Fm-3m YSe(100) on Fm-3m BaS(100) by ML-r²SCAN+rVV10 with HSE06 band edges (remark: this method failed a lab check) => barrier height ΦBn 0.07 eV